Surrogate-model predictions:

Calculations on ordered Si0.5Sn0.5BSe2S (space group Pc) with ML-r2SCAN with spin–orbit coupling yield a r2SCAN gap with the coupling of 2.01 eV.

With ML-r2SCAN+rVV10, we obtain for amorphous Hf-Si-Zr-Ta-O (cation ratio Hf:Si:Zr:Ta = 46:32:13:9) (remark: a learned potential made the glass) a mean bond length of 1.976 Å.